# A fitted model's guesses for materials that may not exist

single-layer ZrS₃ contacted by In(001) was studied in ML-r²SCAN+rVV10, where its work per unit area to rigidly separate the interface equals 0.38 J m-2.
single-layer BiOI contacted by AuAl₂(111) was studied in ML-r²SCAN+rVV10, where its work per unit area to rigidly separate the interface equals 0.34 J m-2.
single-layer MoTe₂ contacted by Pb(111) was studied in ML-r²SCAN+rVV10, where its work per unit area to rigidly separate the interface equals 0.43 J m-2.
monolayer HfSe2 on IrTe2 was studied in ML-r²SCAN+rVV10, where its work per unit area to rigidly separate the interface equals 0.28 J m-2.
single-layer antimonene contacted by Co(101̄0) was studied in ML-r²SCAN+rVV10, where its work per unit area to rigidly separate the interface equals 2.33 J m-2.
Within ML-r²SCAN+rVV10, single-layer WSSe (S side down) contacted by ZrSiTe is found to have a work per unit area to rigidly separate the interface of 0.28 J m-2.
Within ML-r²SCAN+rVV10, monolayer MoSe2 on Nb(100) is found to have a work per unit area to rigidly separate the interface of 2.24 J m-2.
Within ML-r²SCAN+rVV10, single-layer α-In₂Se₃ (octahedral In down) contacted by Mo(111) is found to have a work per unit area to rigidly separate the interface of 4.28 J m-2.
single-layer HfS₂ contacted by Ta(111) was studied in ML-r²SCAN+rVV10, where its work per unit area to rigidly separate the interface equals 2.43 J m-2.
Within ML-r²SCAN+rVV10, single-layer GeS contacted by NiSi₂(111) is found to have a work per unit area to rigidly separate the interface of 1.08 J m-2.
single-layer PtTe₂ contacted by Au(111) was studied in ML-r²SCAN+rVV10, where its work per unit area to rigidly separate the interface equals 0.94 J m-2.
single-layer Sb₂Te₃ contacted by Pt₃Sn(111) was studied in ML-r²SCAN+rVV10, where its work per unit area to rigidly separate the interface equals 1.30 J m-2.
Within ML-r²SCAN+rVV10, monolayer SnS on HfSiS is found to have a work per unit area to rigidly separate the interface of 0.35 J m-2.
single-layer Bi₂Se₃ contacted by As(011̄2) was studied in ML-r²SCAN+rVV10, where its work per unit area to rigidly separate the interface equals 0.33 J m-2.
Within ML-r²SCAN+rVV10, monolayer α-In2Se3 (tetrahedral In down) on Ca2N is found to have a work per unit area to rigidly separate the interface of 3.06 J m-2.
Within ML-r²SCAN+rVV10, single-layer SnO contacted by NbN(100) is found to have a work per unit area to rigidly separate the interface of 1.16 J m-2.
single-layer WSe₂ contacted by Mo(110) was studied in ML-r²SCAN+rVV10, where its work per unit area to rigidly separate the interface equals 1.32 J m-2.
Within ML-r²SCAN+rVV10, single-layer Sb₂Te₃ contacted by Ag(110) is found to have a work per unit area to rigidly separate the interface of 0.87 J m-2.
monolayer BiOI on IrO2(110) was studied in ML-r²SCAN+rVV10, where its work per unit area to rigidly separate the interface equals 0.72 J m-2.
Within ML-r²SCAN+rVV10, monolayer ZrNCl on Zn(0001) is found to have a work per unit area to rigidly separate the interface of 0.31 J m-2.
single-layer PdSe₂ contacted by PdBi₂ was studied in ML-r²SCAN+rVV10, where its work per unit area to rigidly separate the interface equals 0.44 J m-2.
Within ML-r²SCAN+rVV10, single-layer WSSe (S side down) contacted by Os(0001) is found to have a work per unit area to rigidly separate the interface of 1.36 J m-2.
Within ML-r²SCAN+rVV10, single-layer ZrS₃ contacted by Co(0001) is found to have a work per unit area to rigidly separate the interface of 2.44 J m-2.